intermetallic Y9Zn2Ga4Bi9 [P4mm, No. 99] by ML-DFT (r2SCAN) -> bare plasma frequency ω_pl 3.13 eV
Sc5ZnAl2 [Pnma] by ML-r²SCAN, from the Fermi surface -> direction-averaged plasma frequency 1.54 eV
intermetallic PtGa [Imm2, No. 44] by ML-PBEsol+SOC -> room-temperature resistivity 20.4 μΩ·cm
nickel monoboride [Cmcm, No. 63], boron vacancy (V_B) diffusion, path: the easiest by ML-r²SCAN on a learned potential's paths -> migration barrier E_m 0.88 eV
osmium disilicide [Cmce, No. 64], H_i defect by an ML model of the study of a defect (r²SCAN, against HSE06's band edges) (remark: further charges may be stable) -> defect formation energy at mid-gap under the most favorable growth conditions 1.42 eV
LuTaO4 [P2/c] by ML-DFT (r2SCAN) -> electron band mass 2.17 m_e
cesium titanium oxide (Cs2Ti3O8) [P21212, No. 18] by ML-hybrid DFT (HSE06) -> enthalpy of formation -2.64 eV per atom
MgCoBO4 [Pnma] by ML-r²SCAN+U -> electron band mass 3.4 m_e
intermetallic AcMn2AlAu(102) [I4mm, No. 107] by ML-DFT (r2SCAN) -> E_surf 1.17 J m-2
Mo4Gd2La2S7O7 [P-1, No. 2] by ML-r²SCAN+U+rVV10 -> enthalpy of formation -2.33 eV per atom
cesium rubidium scandium fluoride (Cs2RbSc3F12) [R-3m, No. 166] by ML-r²SCAN+U -> effective mass of a hole (m*_h) 16.4 m_e
MnSiTe4Pd8(011) [Pm, No. 6] by an ML model of the study of adsorption in HSE06 (starting from r²SCAN's structures) -> HSE06-calculated fluorine adsorption energy ΔE_F -0.39 eV
Ni3As [Cmcm], (130) surface by ML-DFT (r2SCAN) -> WF 4.79 eV
lithium gallium molybdenum oxide (Li2GaMoO4) [P2/c, No. 13], (010) surface by ML-DFT (r2SCAN) -> E_surf 1.11 J m-2
tetragonal BiOBr(001)/rhombohedral RbTmO2(0001) by ML-r²SCAN+rVV10 with HSE06 band edges (remark: 4f levels left out) -> valence-band edge of BiOBr above that of RbTmO2 -2.64 eV
CaV2Se(SeH)6·2H2O(011) [P-1, No. 2], from the bulk band edges by ML-r²SCAN+rVV10 -> ionization potential 5.32 eV
Fm-3m VN(100) on P212121 BaGeO3(001) by ML-r²SCAN+rVV10 with HSE06 band edges (remark: this method failed a lab check) -> n-type barrier height 0.63 eV
In0.3125Al0.6875Sb/GaSb on AlSb(110) by ML-HSE06+SOC (remark: this method failed a lab check) -> conduction-band edge of GaSb above that of In0.3125Al0.6875Sb -0.55 eV
MoZr3PuSrO15 [P312, No. 149] by ML-DFT (r2SCAN) -> predicted electronic band gap 1.36 eV
Y2Cu3Si [Pmm2], (021) surface by ML-DFT-PBEsol -> E_surf 1.35 J m-2
magnesium titanium trioxide [R-3, No. 148], oxygen vacancy (V_O) diffusion, ion charge: -2, path: the easiest by ML-HSE06 on a learned potential's paths -> migration barrier E_m 0.90 eV
Sn12Y2Ce3Te6Se8 [I-43m, No. 217] by ML-r²SCAN+rVV10 -> shear modulus of elasticity 21.3 GPa
Ca3Co8Pt9N12 [Cmcm], (100) surface by ML-DFT-PBEsol -> WF 4.31 eV
francium scandium telluride (FrScTe2) [P4/nmm, No. 129], (001) surface by ML-r²SCAN+rVV10 -> ionization potential 2.65 eV
Ta5SiSb2 [I4/mcm] by ML-r²SCAN+rVV10 -> predicted electronic band gap 0.00 eV
LiGeS3 [P-1, No. 2] by ML-GW (G0W0@r²SCAN) -> predicted electronic band gap 3.62 eV
amorphous gallium silicon aluminum titanium oxide (Ga0.33Si0.31Al0.22Ti0.14O1.725) by ML-DFT (r2SCAN) (remark: a learned potential made the glass) -> static k value 8.3
Cu2Co3FeYSr3 [P3m1, No. 156] by ML-DFT (r2SCAN) -> enthalpy of formation 0.08 eV per atom
La4Zn5P [P-3m1], (10-14) surface by an ML model of the study of adsorption in HSE06+D4 (starting from r²SCAN+rVV10's structures) -> hydrogen adsorption energy E_ads at the HSE06-D4 level -0.85 eV
lanthanum aluminum gallium selenide (La2AlGaSe4) [Pnnm, No. 58], Ga_i defect by ML-DD-RSH-CAM (remark: further charges may be stable) -> acceptor ionization energy (0/-1) 1.09 eV
silver niobium oxide (Ag2NbO3) [Pmma, No. 51] by ML-hybrid DFT (HSE06) -> predicted electronic band gap 0.00 eV
FeZnPO4 [Cmcm, No. 63] by ML-hybrid DFT (HSE06) -> ε_∞ 3.39